| crystal | space group | theory | elastic stiffness C12 [GPa] |
|---|---|---|---|
| tetragonal Au8 Si1 | I4/mmm, no. 139 | ML-r²SCAN | 132 |
| triclinic KNaMnSe3 (potassium sodium manganese selenide) | P-1, no. 2 | ML-r²SCAN+rVV10 | 13 |
| cubic La3LiO (lanthanum lithium oxide) | Pm-3m, no. 221 | ML-r²SCAN+rVV10 | 33 |
| rhombohedral Cr2 Cu2 Fe7 O38 V9 | R3, no. 146 | ML-r²SCAN+U | 110 |
| cubic zirconium trialuminide | Pm-3m, no. 221 | ML-r²SCAN | 67 |
| tetragonal Ag4 Ba2 Si1 Zn3 | P-4m2, no. 115 | ML-r²SCAN | 28 |
| rhombohedral HfTi4NbW6 intermetallic | R-3m, no. 166 | ML-r²SCAN | 166 |
| monoclinic Sc2Mn3Si2 (scandium manganese silicide) | C2/m, no. 12 | ML-r²SCAN | 52 |
| orthorhombic Fe2 Si6 Y2 Zn1 Zr4 | I212121, no. 24 | ML-r²SCAN | 84 |
| monoclinic C2 N1 Sc6 Se3 | C2/m, no. 12 | ML-r²SCAN | 62 |
| tetragonal Ba1 F1 Ge1 Y1 | P4/nmm, no. 129 | ML-r²SCAN+rVV10 | 34 |
| tetragonal Ti5InGa4Tc3 intermetallic | P4/nmm, no. 129 | ML-r²SCAN | 95 |